Calculated results with some random noise added

{"compound": "YOF", "system": "+3 state of La atom at an interstitial site, rhombohedral", "method": "approximate r2SCAN", "remark": "In r2SCAN the search met a form with two or more host atoms on other elements' sites, 3.7 eV under the path's top", "migration barrier (within the (0 0 1) plane) [eV]": 4.02}